Crystal & Symmetry & System & Functional & Remark & Result \\
\hline
KBrF & I4/mmm, #139 & - & ML-hybrid DFT (HSE06) & - & predicted VBM–CBM gap 3.53 eV \\
Ca7La7Cu14Ni13Os7 & P1 & (010) surface & ML-DFT (r2SCAN) & - & γ$_{surf}$ 1.24 J/m2 \\
FeMnSi$_4$ & P4/mmm, #123 & - & ML-DFT (r2SCAN) & - & mean linear CTE at 300 K 7.8 10⁻⁶/K \\
Ti$_4$C$_2$SbS & Pm, #6 & - & ML-DFT (r2SCAN) & - & ΔH$_f$ -1.04 eV per atom \\
Cu$_{15}$Re$_2$Ni$_{18}$Mo$_3$W$_2$ & I$\bar{4}$, #82 & - & ML-DFT (r2SCAN) & - & predicted VBM–CBM gap 0.00 eV \\
InCrO$_3$ & Pnma, #62 & (100) surface, from the bulk band edges & ML-hybrid DFT (HSE06) & - & E$_{vac}$ − E$_{VBM}$ 6.73 eV \\
hexagonal MoTe$_2$(0001)/Cs$_2$Se$_3$(010) interface & - & - & ML-r2SCAN+rVV10 & this method failed a lab check & work per unit area to separate the interface into two free surfaces 0.28 J/m2 \\
F$_4$H$_{12}$AgNSe$_5$ & Cc, #9 & Ag vacancy migration, ion charge: 1, path: the easiest & ML-HSE06 on a learned potential's paths & - & migration energy barrier 0.29 eV \\